ML-r2SCAN+rVV10 gives Ba2ZrTe4 in #55 a hole density of states mass of 0.75 m_e.
ML-r2SCAN+rVV10 gives C9H11N3O2S in P-1 a hole density of states mass of 8.8 m_e.
ML-r2SCAN gives Nb2MgVO7 in #107 a hole density of states mass of 9.4 m_e.
ML-r2SCAN+U gives MgMnScO4 in P43 a hole density of states mass of 8.4 m_e.
ML-r2SCAN+rVV10 predicts that Sn2MnSe3 in #122 has a hole density of states mass of 1.61 m_e.
ML-r2SCAN gives BaGeSi2O6 in #63 a hole density of states mass of 8.8 m_e.
ML-r2SCAN+U gives NiMnAl2O6 in #146 a hole density of states mass of 9.7 m_e.
ML-r2SCAN predicts that RbCoAlS3 in #11 has a hole density of states mass of 5.8 m_e.
ML-r2SCAN+U gives CaMnAs2F10 in #1 a hole density of states mass of 11.7 m_e.
ML-r2SCAN predicts that Ba8Y8Te5S15 in #87 has a hole density of states mass of 1.39 m_e.
ML-r2SCAN+rVV10 predicts that Si16H21BrO in #4 has a hole density of states mass of 5.1 m_e.
ML-r2SCAN predicts that Y3BO3N2 in #187 has a hole density of states mass of 3.24 m_e.
ML-r2SCAN+U predicts that CaV3O8 in #11 has a hole density of states mass of 10.0 m_e.
ML-r2SCAN predicts that SrBi2F8 in #12 has a hole density of states mass of 3.48 m_e.
ML-r2SCAN+U gives Na2CaMgAl2(PO4)2(OH)2F4 in #2 a hole density of states mass of 10.7 m_e.
ML-r2SCAN gives CaOsF6 in Pmn21 a hole density of states mass of 19.7 m_e.
ML-r2SCAN+rVV10 predicts that C15H23ClO5 in #1 has a hole density of states mass of 11.6 m_e.
ML-r2SCAN predicts that Na8SiO6 in #185 has a hole density of states mass of 24.8 m_e.
ML-r2SCAN+U gives KNiAlF6 in Imma a hole density of states mass of 11.6 m_e.
ML-r2SCAN+rVV10 predicts that C10H10CdCl2N2 in #14 has a hole density of states mass of 5.9 m_e.
ML-r2SCAN predicts that Na2PuAl2Pb4S10 in #2 has a hole density of states mass of 2.31 m_e.
ML-r2SCAN gives Mg2Ca3HfS8 in #166 a hole density of states mass of 2.94 m_e.
ML-r2SCAN+U predicts that Mn5Co(PO4)6 in P1 has a hole density of states mass of 4.9 m_e.
ML-r2SCAN gives Zn3GeCr8S16 in R3m a hole density of states mass of 3.61 m_e.
ML-r2SCAN+rVV10 predicts that RbBaTaSe4 in #107 has a hole density of states mass of 1.82 m_e.
ML-r2SCAN predicts that BaF3 in #166 has a hole density of states mass of 12.0 m_e.
ML-r2SCAN+U+rVV10 predicts that TlSrH2Br8 in #2 has a hole density of states mass of 5.5 m_e.
ML-r2SCAN+rVV10 gives Hg3WO6 in #2 a hole density of states mass of 3.50 m_e.
ML-r2SCAN+rVV10 gives CaSnP3S8 in #8 a hole density of states mass of 4.7 m_e.
ML-r2SCAN+rVV10 gives C20H44Li2N4 in P-1 a hole density of states mass of 8.3 m_e.
ML-r2SCAN predicts that Ac2MgO4 in #64 has a hole density of states mass of 4.8 m_e.
ML-r2SCAN+rVV10 predicts that ZnInAlO4 in #82 has a hole density of states mass of 7.8 m_e.